Estimated by a model fitted to DFT

1. Fm-3m Ir(100) on Pnma LaYO3(100): ML-estimated r2SCAN+rVV10 (remark: this method failed a lab check: work of separation) interface separation energy 2.02 J m⁻²